Within ML-r2SCAN+rVV10, tetragonal Sr4As2O(001) on top of cubic Li3NbO4(110) (remark: this method failed a lab check) is found to have an ideal work of separation (W_sep) of 0.79 J/m^2.